ML-r²SCAN gives the (01-15) surface of ThMg2 [R-3m] a ΔE_C* (r2SCAN) of 1.4 eV. ML-RPBE predicts that the MnGaAu₂(010) surface [#31] has an E_ad of O using RPBE of 0.8 eV. an ML model of the study of adsorption in HSE06+D4 (starting from r2SCAN's structures) gives the Ta₃W₂Mo₄(211) surface [#139] an adsorption energy of sulfur from HSE06 with the D4 dispersion correction of -3.5 eV. ML-RPBE gives the Mg₄Pt₉Ga₂₄(001) surface [#12] a RPBE adsorption energy of CO of -0.4 eV. ML-RPBE gives the (112) surface of ScMgRh4Ga2 [P4/mmm] an E_ad of H using RPBE of -0.6 eV. ML-RPBE gives the K₂Se₂O₅(101̄) surface [#1] an E_ad of H using RPBE of 0.8 eV. an ML model of the study of adsorption in HSE06+D4 (starting from r2SCAN's structures) gives the Sc₄NiPd₃(111) surface [#123] a CO adsorption energy (HSE06+D4) of -2.0 eV. an ML model of the study of adsorption in HSE06+D4 (starting from r2SCAN's structures) gives the BaZn₉Ni₁₀AgSn₂(112) surface [#115] an adsorption energy of hydrogen from HSE06 with the D4 dispersion correction of -0.8 eV. an ML model of the study of adsorption in HSE06+D4 (starting from r2SCAN's structures) predicts that the (100) surface of NaLaW₂O₈ (sodium lanthanum tungstate) [#2] has a NH₃ adsorption energy (HSE06+D4) of -1.1 eV. an ML model of the study of adsorption in HSE06 (starting from r2SCAN's structures) predicts that the (110) surface of Ta5Si4 [P41212] has a HSE06 adsorption energy of H of -1.1 eV. an ML model of the study of adsorption in HSE06+D4 (starting from r2SCAN's structures) gives the GaMg₂Ag(311) surface [#225] an adsorption energy of hydrogen from HSE06 with the D4 dispersion correction of -0.2 eV. ML-RPBE gives the UFe₇Zn₂(100) surface [#12] an E_ad of H using RPBE of -0.5 eV. an ML model of the study of adsorption in HSE06+D4 (starting from r2SCAN's structures) gives the (103) surface of SrCu2Y5 [Immm] a CH₃ adsorption energy (HSE06+D4) of -0.3 eV. ML-r²SCAN gives the NiPt₈Au₂(201) surface [#127] a ΔE_N* (r2SCAN) of 0.2 eV. ML-RPBE gives the KAu₅Ga₈(011̄2) surface [#164] an E_ad of H using RPBE of 0.1 eV. ML-RPBE gives the WPt₂Si₃(010) surface [#26] an E_ad of H using RPBE of -0.5 eV. ML-RPBE predicts that the La₃IrPd₂Sn₃(101̄) surface [#11] has an E_ad of H using RPBE of -0.4 eV. an ML model of the study of adsorption in HSE06 (starting from r2SCAN's structures) gives the CrMo₃₁O₄₈(112̄0) surface [#146] a HSE06 adsorption energy of N of -0.3 eV. an ML model of the study of adsorption in HSE06+D4 (starting from r2SCAN's structures) predicts that the Li₃AlAs₂(110) surface [#122] has a CO adsorption energy (HSE06+D4) of -0.4 eV. ML-r²SCAN predicts that the Ti₄AlO₂(101̄2) surface [#194] has an energy of adsorption of COOH (r²SCAN meta-GGA) of -3.0 eV. ML-r²SCAN gives the GeRh₈(301) surface [#139] a ΔE_H* (r2SCAN) of -0.7 eV. ML-RPBE predicts that the PaSbTe₃(112̄0) surface [#160] has an E_ad of H using RPBE of 0.0 eV. ML-RPBE predicts that the Mg₂CdZn₃P₄(0001) surface [#164] has a RPBE adsorption energy of OH of 0.3 eV. ML-RPBE gives the Nb₅Mo₄(102) surface [#139] an E_ad of Cl using RPBE of -2.1 eV.